{"formula": "AgCr₂F₇", "sg": "C2/c", "xc": "ML-r²SCAN", "formation energy [eV/atom]": -2.7}
{"formula": "Nb₂Ni₃Se₈", "sg": "Pbam", "case": "substitutional tin impurity at the selenium site (Sn_Se)", "xc": "an ML model of the study of a defect (r2SCAN+rVV10, against HSE06's band edges)", "remark": "further charges may be stable", "mid-gap defect formation energy in the most favourable chemical-potential limit [eV]": 1.8}
{"formula": "a-B₀.₅₁Al₀.₄₉O₀.₉₅N₀.₃₇", "xc": "ML-r²SCAN", "remark": "a learned potential made the glass", "static dielectric constant": 6.7}
{"formula": "Tb₂SbTe₉Mo₉Se", "sg": "C2/m", "xc": "ML-r2SCAN+rVV10", "plasma energy ħω_p [eV]": 1.2}